Output of a DFT surrogate for possibly hypothetical materials

formula	symmetry	case	functional	remark	result
CaY2S2Se2	P2/m, monoclinic	(1 0 -1) surface plane, from the bulk band edges	ML-r2SCAN+rVV10	-	E_vac − E_VBM 5.47 eV
glassy B2O3-HfO2-SiO2 (37 mol% B2O3 and 6.8 mol% SiO2, balance HfO2)	-	-	ML-r2SCAN with HSE06's shift	a learned potential made the glass; this method failed a lab check	estimated E_Tauc 6.09 eV
RbNaCa2Re2O10	P4/nmm, tetragonal	(0 0 1) surface plane	ML-r2SCAN meta-GGA	-	E_vac − E_VBM 4.90 eV
glassy SiO2-Bi2O3-HfO2 (22.9 mol% HfO2 and 20.5 mol% Bi2O3, balance SiO2)	-	-	ML-r2SCAN meta-GGA	a learned potential made the glass	static relative permittivity εr 12.1
CaZr2O5	Cmcm, orthorhombic	(0 2 1) surface plane, from the bulk band edges	ML-HSE06 hybrid DFT	-	E_vac − E_VBM 7.00 eV
InP/In0.1875Al0.8125As0.625Sb0.375 (substrate: GaAs0.375P0.625(001))	-	-	ML-HSE06 with spin–orbit coupling	this method failed a lab check	valence-band offset (first layer minus the second layer) -0.63 eV
glassy Al2O3-Bi2O3-La2O3 (40 mol% Bi2O3 and 10 mol% La2O3, balance Al2O3)	-	-	ML-r2SCAN+rVV10	a learned potential made the glass	modulus of elasticity 76 GPa
K2Ba3Ca5In6N12	R-3m, rhombohedral	(01-12) surface plane	ML-r2SCAN meta-GGA	-	E_vac − E_VBM 2.76 eV
ordered PdSi0.5Sn1.5	Imm2, orthorhombic	-	ML-r2SCAN+rVV10	-	estimated energy gap 0.00 eV
Li3TeH	Pm-3m, cubic	-	ML-r2SCAN meta-GGA	-	bulk elastic modulus 34.2 GPa
Y2Be3PbO8	P-1, triclinic	-	ML-r2SCAN meta-GGA	-	static dielectric constant 14.8
Hg8Mg7NbTe8Se8	P1, triclinic	-	ML-r2SCAN+rVV10	-	estimated energy gap 0.06 eV
CaCoAs2O7	P-1, triclinic	-	ML-r2SCAN+U and HSE06	-	static dielectric constant 10.1
In8BiAs7	F-43m	-	ML-r2SCAN+rVV10	-	intraband plasma frequency 0.62 eV
amorphous Si67Al19P14 oxynitride with 33% N	-	-	ML-r2SCAN+rVV10	a learned potential made the glass	ρ 2.68 g/cm3
two-layer Ni(OH)2	-	-	ML-r2SCAN+rVV10	this method failed a lab check	energy per unit area required to separate the layers 0.643 J/m^2